Approximate values: calculated results with some random noise added.

Approximate r2SCAN meta-GGA segregation energy (from the interior of In0.5Ga0.5As) for an interfacial B impurity occupying the Al, Ga or In site in the In0.5Al0.5As-on-In0.5Ga0.5As(001) heterostructure (1.44×10¹⁴ per cm²): 0.03 eV.
Approximate HSE06 hybrid DFT predicts the segregation energy (from the interior of In0.5Ga0.5P) for the fluorine interstitial at the interface between In0.5Ga0.5P and the GaAs(001) substrate (1.56×10¹⁴ per cm²) to be about -0.20 eV.
The segregation energy (from the interior of In0.5Al0.5As) obtained with approximate HSE06 hybrid DFT for Cu as an interstitial at the interface of In0.5Al0.5As on InP(001) (1.43×10¹⁴ per cm²) is 0.08 eV.
Entry for nitrogen occupying the phosphorus site at the boundary between the In0.5Al0.5P layer and the underlying In0.5Ga0.5P(001) (1.55×10¹⁴ per cm²): approximate HSE06 hybrid DFT segregation energy (from the interior of In0.5Al0.5P) = -0.02 eV.
What does approximate HSE06 hybrid DFT give for the segregation energy (from the interior of In0.5Al0.5As) of Mn in place of Al or In at the interface of In0.5Al0.5As on InP(001) (1.43×10¹⁴ per cm²)? 0.03 eV.
Based on approximate HSE06 hybrid DFT, the segregation energy (from the interior of Si) for Te in place of Ge or Si at the interface of Si0.5Ge0.5 on Si(001) (1.69×10¹⁴ per cm²) (remark: the alloy is an ordered stand-in) is estimated at 0.0 eV.
Approximate HSE06 hybrid DFT predicts the segregation energy (from the interior of GaAs) for Cu (interstitial) at the boundary between the GaAs layer and the underlying Ge(110) (1.46×10¹⁴ per cm²) (remark: another sort of site lies lower) to be -0.16 eV.
Note on P replacing Ge or Si at the interface between Si0.5Ge0.5 and the Si(001) substrate (1.69×10¹⁴ per cm²) (remark: the alloy is an ordered stand-in): segregation energy (from the interior of Si) with approximate r2SCAN meta-GGA is about 0.0 eV.
For H as an interstitial at the interface of GaAs on Ge(001) (1.55×10¹⁴ per cm²) (remark: another sort of site lies lower), approximate HSE06 hybrid DFT gives the segregation energy (from the interior of Ge) as about -0.1 eV.
Approximate r2SCAN meta-GGA puts the segregation energy (from the interior of Si) for Ga replacing Ge or Si at the interface between Si0.75Ge0.25 and the Si(110) substrate (1.19×10¹⁴ per cm²) (remark: the alloy is an ordered stand-in) at -0.10 eV.
As for selenium occupying the arsenic site at the boundary between the AlAs layer and the underlying GaAs(001) (1.56×10¹⁴ per cm²), the segregation energy (from the interior of GaAs) with approximate HSE06 hybrid DFT comes out at -0.1 eV.
